amorphous Y29Te71 by ML-r2SCAN+rVV10 (remark: a learned potential made the glass) -> formation energy E_f -0.81 eV/atom
HgGe4N2H4Cl2 (C2/m) by ML-r2SCAN and r2SCAN+rVV10 -> static k value 9.3
MnPdSeO6 (P-31c, #163), (10-12) facet, from the bulk band edges by ML-r2SCAN+U -> ionization potential (IP) 7.30 eV
LiGdSiS4 (P21, #4), at a temperature of 300 K by ML-r2SCAN+rVV10 -> isotope-pure lattice thermal conductivity (LTC) 1.77 W/(m K)